Estimated by a model fitted to DFT

With ML-HSE06, we obtain for a nearest-neighbor pair of a Mg atom occupying a Si site and La at a C site in 4H-SiC a binding energy of the 0 complex of 2.92 eV.
Calculations on F on O's site next to interstitial Na in rock-salt MgO with surrogate HSE06 yield an energy gain upon F_O(+1) + Na_i(+1) → F_O–Na_i(+2) of -0.45 eV.
Calculations on a nearest-neighbor pair of tungsten in place of one gallium atom and carbon substituting for oxygen in beta-Ga2O3 (space group C2/m) with ML-predicted HSE06 (remark: shallow levels aren't counted) yield a transition level above valence band (+3/+2) of 1.71 eV.
Calculations on Hf replacing a Zn atom next to a K atom at an interstitial site in zinc-blende ZnSe (space group F-43m) with ML-predicted HSE06 yield a binding energy (Fermi level at mid-gap) of -0.67 eV.